Within ML-r2SCAN with HSE06 band edges, ZnSe(001) covered by ZrOs (remark: this method failed a lab check) is found to have an E_c − E_F at the interface of 0.90 eV. Y14Cu3Ge7Pd16 (space group C2/c) was studied in ML-r²SCAN, where its Drude plasma frequency equals 2.14 eV. Within ML-r²SCAN, the (100) facet of Sb2O3 (antimony(III) oxide) (space group P-421c) (from the bulk band edges) is found to have an ionization potential of 5.64 eV. InAlAs2(001) covered by Ni2Si was studied in ML-r²SCAN, where its interfacial energy σ equals 1.47 J/m^2. Within ML-HSE06 on a learned potential's paths, Ba migration by the vacancy mechanism in Ba5As4O15 (space group P-3m1) (charge: 2, path: the easiest) is found to have a migration barrier of 1.08 eV. Cs2Se2O7(110) (space group C2/c) was studied in ML-RPBE, where its E_ads(H) from RPBE equals 0.30 eV. amorphous barium germanium aluminum hafnium oxide (Ba0.34Ge0.32Al0.18Hf0.16O1.57) was studied in ML-r2SCAN+rVV10 (remark: a learned potential made the glass), where its ρ equals 5.27 g/cm³. Within ML-r2SCAN with HSE06 band edges, Si(001) covered by Pt2Te3 (remark: this method failed a lab check) is found to have an E_c − E_F at the interface of 0.62 eV. A vacant Ra site (Va(Ra)) in Hg2Ra9Se9 (space group Cmcm) was studied in ML-HSE (remark: further charges may be stable), where its (0/1-) thermodynamic transition level above the valence band edge equals 0.43 eV. Within ML-r2SCAN+rVV10 with HSE06 band edges, a cubic Cu(100) contact to tetragonal CuInTe2(110) (remark: this method failed a lab check) is found to have an E_c − E_F at the interface of 0.27 eV. Within ML-r2SCAN+rVV10 with HSE06 band edges, a cubic Si(110)/cubic Lu2O3(110) stack is found to have a valence band offset ΔE_v (positive if lower in Lu2O3) of 3.55 eV. Substitutional F on the O site (F(O)) in GeTe2O6 (space group P21/c) was studied in ML-HSE (remark: further charges may be stable), where its (1+/0) thermodynamic transition level above the valence band edge equals 3.23 eV. Within ML-r²SCAN, Mo3ThN2(120) (space group Amm2) is found to have a surface energy of 2.15 J/m^2. Within ML-r2SCAN+rVV10, HgLaBaTe3 (space group P21/m) is found to have an estimated E_gap of 0.00 eV. Within an ML model of the study of adsorption in HSE06 (starting from r2SCAN's structures), Pd6Y2As3(20-21) (space group P-62m) is found to have an energy of hydrogen adsorption with the Heyd–Scuseria–Ernzerhof (HSE06) functional of -0.58 eV. PtAgBi6 (space group R-3) was studied in ML-r2SCAN+rVV10, where its rigidity modulus equals 13.5 GPa.